crystal & space group & method & lowest plasmon [eV] \\
\hline
SrNi2P4 & Fddd & ML-r2SCAN meta-GGA & 17.2 \\
BaRuSnSi & P4/nmm & ML-r2SCAN+rVV10 & 11.7 \\